Compound	Space group	Case	Method	Remark	Result
Er₅Si₃/diamond (100) metal-semiconductor junction	-	-	ML-r²SCAN	-	specific interfacial energy 3.5 J/m2
amorphous Al₀.₆Mg₀.₂₆Si₀.₁₄O₁.₄₄	-	-	ML-r²SCAN	a learned potential made the glass	estimated band gap E_g including band-tail states 4.0 eV
tetragonal MnORuZr₄	I4/mmm	-	ML-r²SCAN	-	ΔH_f -1.0 eV/atom
rhombohedral As₁₂BiGa₁₃	R3	-	ML-r2SCAN, without spin-orbit coupling, over all directions	-	effective mass of electrons 0.06 mₑ
amorphous Y55Co34Hf11 oxide	-	-	ML-r²SCAN	a learned potential made the glass	static relative permittivity 18
monoclinic Mo₇Y(010) surface	C2/m	-	ML-r²SCAN	-	surface energy γ 2.4 J/m2
monoclinic SrYb	Pm	-	ML-r2SCAN, quasi-harmonic to first order	-	r²SCAN orientation-averaged coefficient of linear thermal expansion at room temperature 18 10⁻⁶/K
tetragonal Cl₄O₅Sr₃Ti₂(101) surface	I4/mmm	from the bulk band edges	ML-HSE06	-	ionisation energy 7.0 eV
orthorhombic I₅In₂Sb₃Zn₄(012) surface	Pmm2	-	ML-r2SCAN+rVV10	-	ionisation energy 5.4 eV
Sr4Ag3Cd	Pmm2	-	ML-r²SCAN	-	unscreened plasma frequency 3.8 eV
Fd-3m Si(100) on P4/nmm GeO(001)	-	-	ML-r2SCAN+rVV10 with HSE06 band edges	-	VBO (Si relative to GeO) -0.2 eV
SrBi₂O₄ (100) with a Sc₂Te₃ (001) overlayer	-	-	ML-r2SCAN+rVV10	this method failed a lab check	work of separation 0.5 J/m2
orthorhombic Bi₃Ga₂Mg₂O₁₃Re	Pbam	-	ML-r2SCAN+rVV10	-	effective mass of electrons 1.5 mₑ
Sr3AlCo2F15	P-1	-	ML-HSE06	-	high-frequency dielectric constant 2.3
NbAs₂ (20-1) on AlNbO₄ (110)	-	-	ML-r2SCAN+rVV10 with HSE06 band edges	this method failed a lab check	n-type SBH 1.6 eV
triclinic Cu₄Fe₄O₁₂PbSr₃	P1	-	ML-r2SCAN+U	-	effective mass of electrons 2.5 mₑ
Fm-3m Co2MnSi(211) on R-3m CuCrO2(11-20)	-	-	ML-r2SCAN+rVV10	this method failed a lab check	work of separation 2.2 J/m2
tetragonal HfRh₃Sc₂(102) surface	P4/mmm	-	ML-RPBE	-	O adsorption energy (RPBE) -2.1 eV
orthorhombic Hf₂Mg₄Ti₃Y₆Zr₃	Pmn2₁	-	ML-r²SCAN	-	unscreened plasma frequency 1.5 eV
CsNaSe2	P63/mmc	-	ML-r²SCAN	-	optical dielectric constant calculated with r2SCAN 4.0
orthorhombic BN₃O₆Y₆	Cmc2₁	temperature: 300	ML-r²SCAN	-	isotopically pure average lattice thermal conductivity at room temperature (r2SCAN, BTE) 4 W m-1 K-1
trigonal Al₇Ga₂	P-3m1	-	ML-r²SCAN	-	estimated E_gap 0.0 eV
bilayer TaS2Cl2	-	-	ML-r2SCAN+rVV10	this method failed a lab check	work of separation 0.23 J/m2
amorphous Zr₀.₇₇Mg₀.₂₃O₁.₇₇	-	-	ML-r2SCAN+rVV10	a learned potential made the glass	mass density (ρ) 5.1 g/cc